crystal  symmetry  system  theory  remark  result
Ir$_2$S$_3$  Pbcn, #60  point defect Cl$_\text{S}$, optimal growth conditions for forming the defect  ML-r2SCAN with HSE06 band edges  further charges may be stable  formation energy with Fermi level in mid gap 1.82 eV
CaBi$_2$ZrS$_6$  Fdd2, #43  point defect Pd$_\text{i}$  an ML model of the study of a defect (r2SCAN+rVV10, against HSE06's band edges)  further charges may be stable  defect's formation energy in mid-gap, under the growth that favours it 0.76 eV
Dy$_2$O$_3$  C2/m, #12  point defect Pm$_\text{Dy}$, optimal growth conditions for forming the defect  ML-r2SCAN with HSE06 band edges  further charges may be stable  formation energy with Fermi level in mid gap 0.25 eV
Li$_4$Ta$_3$NbO$_{12}$  R3, #146  point defect Mo$_\text{Ta}$, optimal growth conditions for forming the defect  ML-r2SCAN with HSE06 band edges  further charges may be stable  formation energy with Fermi level in mid gap -0.55 eV
Ruddlesden-Popper Ca$_3$Ti$_2$O$_7$  -  point defect Mn$_\text{Ti}$, optimal growth conditions for forming the defect  ML-r2SCAN with HSE06 band edges  further charges may be stable  formation energy with Fermi level in mid gap -0.16 eV
Rb$_7$La$_3$SnMo$_3$Se$_{19}$  C2/c, #15  point defect Ti$_\text{La}$, optimal growth conditions for forming the defect  ML-r2SCAN+rVV10 with HSE06 band edges  further charges may be stable  formation energy with Fermi level in mid gap 1.04 eV
Ag$_6$Zn$_3$Sc$_4$S$_{12}$  R3, #146  point defect V$_\text{Zn}$, optimal growth conditions for forming the defect  ML-r2SCAN with HSE06 band edges  further charges may be stable  formation energy with Fermi level in mid gap 0.13 eV
Cd$_2$GeP$_4$  Pnma, #62  point defect H$_\text{i}$, optimal growth conditions for forming the defect  ML-r2SCAN with HSE06 band edges  further charges may be stable  formation energy with Fermi level in mid gap 1.33 eV
In$_2$AsP  I$\bar{4}$2d, #122  point defect C$_\text{P}$, optimal growth conditions for forming the defect  ML-r2SCAN+rVV10 with HSE06 band edges  further charges may be stable  formation energy with Fermi level in mid gap 2.42 eV
Ac2AsPSe2  P4212  Ac vacancy, in the growth that favours it most  ML-r2SCAN with HSE06 band edges  further charges may be stable  formation energy with Fermi level in mid gap 2.77 eV
Ruddlesden-Popper K$_3$Zn$_2$F$_7$  -  point defect Ag$_\text{K}$, optimal growth conditions for forming the defect  ML-r2SCAN with HSE06 band edges  further charges may be stable  formation energy with Fermi level in mid gap 0.37 eV
Cs$_4$MgBi$_2$  R$\bar{3}$m, #166  point defect Bi$_\text{Cs}$, optimal growth conditions for forming the defect  ML-r2SCAN with HSE06 band edges  further charges may be stable  formation energy with Fermi level in mid gap 1.12 eV
GeLi2S4Zn  No. 31  Zn-on-Li antisite defect, growth conditions most conducive to defect formation  ML-r2SCAN with HSE06 band edges  further charges may be stable  formation energy with Fermi level in mid gap 0.24 eV
Ba$_5$P$_8$  C2/m, #12  point defect V$_\text{Ba}$, optimal growth conditions for forming the defect  ML-r2SCAN+rVV10 with HSE06 band edges  further charges may be stable  formation energy with Fermi level in mid gap 2.02 eV
TaOF3  Cmcm  interstitial Ta, in the growth that favours it most  ML-r2SCAN+rVV10 with HSE06 band edges  further charges may be stable  formation energy with Fermi level in mid gap -2.72 eV
Mg$_2$ZnSeS$_2$  Cmc2$_1$, #36  point defect F$_\text{Se}$, optimal growth conditions for forming the defect  ML-r2SCAN with HSE06 band edges  further charges may be stable  formation energy with Fermi level in mid gap 1.15 eV